At the ML-r2SCAN level, Mn6Al3Ge2Au2 (P4/mmm) shows a formation energy of -0.25 eV per atom.

According to ML-r²SCAN+rVV10, Pb(001) on Ta2Si(112) (CuAl2 structure) (remark: this method failed a lab check) has a work of separation of 1.87 J/m².

According to ML-r²SCAN+rVV10, KHg₂AlSe₄ (I4̄2m) has a formation energy of -0.75 eV per atom.

According to ML-r2SCAN, ordered Mg₀.₇₅Zn₀.₂₅O₂ (P4/nmm) (at 300 K) has an isotopically pure lattice thermal conductivity of 12.0 W/(m K).

At the ML-r2SCAN level, La2CoP (Amm2) shows a shear modulus of 28.0 GPa.

According to ML-r2SCAN, the (110) facet of Sc₆Ti₇Co₈Si₈ (Fm3̄m) has a surface energy of 2.02 J/m².

According to ML-HSE06+SOC, Hg0.6875Cd0.3125Te/Zn0.1875Cd0.8125Te on CdS0.125Se0.875(110) (remark: this method failed a lab check) has a hole barrier from the first layer into the second of 0.40 eV.

At the ML-r2SCAN level, Y₂Ir₄Fe₂Ga (I4/mmm) shows a formation energy of -0.58 eV per atom.